Neural-network predictions for materials that may not exist (not first-principles results)

Pd6Co2V (C2/m) by ML-r2SCAN meta-GGA -> spin polarization of the current 15 %
AgZnAlMgS4 (P-1) by ML-r2SCAN meta-GGA -> mean polar LO phonon energy 42.4 meV
Ga5AgCo4 (P4/mmm) by ML-r2SCAN meta-GGA -> N(EF) with SOC 0.313 per eV per atom
Cu6Ga15Y2Sr4Sb30 (R-3m) by ML-r2SCAN meta-GGA -> 11 component of the elastic stiffness tensor in Voigt notation 89 GPa
InNb4Mn2N8 (P-4) by ML-r2SCAN meta-GGA -> absolute DOS spin polarization at EF 0.8 %
GaAuIr4 (P4/mmm) by ML-r2SCAN+rVV10 -> ε2 at 633 nm 29.4
Sn9La2Sr (P4/mmm) by ML-r2SCAN meta-GGA -> figure of merit ρλ along the optimal transport axis 11.6 ×10⁻¹⁶ Ω m²
FeAlLaSr3Ba2 (P2_1/m) by ML-r2SCAN meta-GGA -> cohesive energy of the solid 2.68 eV per atom